Estimated by a model fitted to DFT

Task: estimate the estimated HSE06 result for O on C's site next to Sr on C's site in cubic diamond (C).
Answer: equilibrium binding energy at the valence band's top 3.42 eV